amorphous W43La32Hf25 oxide | ML-r2SCAN+rVV10 (remark: a learned potential made the glass) | Young's modulus 61 GPa
melt-quenched amorphous Ge–Si (46 at.% Ge and 54 at.% Si) | ML-r2SCAN+rVV10 (remark: a learned potential made the glass) | Young's modulus 95 GPa
melt-quenched amorphous Ti-Si-Al-O-N (cation ratio Ti:Si:Al = 45:31:24, N/(N+O) = 0.1) | ML-r2SCAN+rVV10 (remark: a learned potential made the glass) | Young's modulus 114 GPa
melt-quenched amorphous In$_{0.67}$Si$_{0.19}$Y$_{0.14}$O$_x$ | ML-r2SCAN+rVV10 (remark: a learned potential made the glass) | Young's modulus 99 GPa